Estimated by a model fitted to DFT

With surrogate HSE06, we obtain for a Be–Lu defect pair (Be_Hf–Lu_Hf) in monoclinic hafnium(IV) oxide (P21/c) a pairing energy (Be_Hf[0] + Lu_Hf[-] ⇌ (Be_Hf–Lu_Hf)[-], > 0 is attractive) of 0.8 eV.

With ML-estimated HSE06, we obtain for a Mn–Ni defect pair (Mn_i–Ni_i) in diamond cubic elemental silicon (Fd-3m) a pairing energy (E_F at the CBM, > 0 is attractive) of 0.34 eV.

With ML-HSE06, we obtain for a Fe–Cr defect pair (Fe_Al–Cr_i) in corundum (aluminum(III) oxide) a pairing energy (Fe_Al[0] + Cr_i[2+] ⇌ (Fe_Al–Cr_i)[2+], > 0 is attractive) of 0.41 eV.

With ML-HSE06, we obtain for a Fe–Si defect pair (Fe_Zr–Si_Zr) in hafnium zirconate (HfZrO4) (Pc) (chemically ordered alloy) a pairing energy (Fe_Zr[+] + Si_Zr[+] ⇌ (Fe_Zr–Si_Zr)[2+], > 0 is attractive) of 0.16 eV.

Calculations on B on Si's site next to Cd on Si's site in 3C-SiC (F-43m) with ML-predicted HSE06 yield a pairing energy (neutral pair from neutral constituents, > 0 is attractive) of 0.87 eV.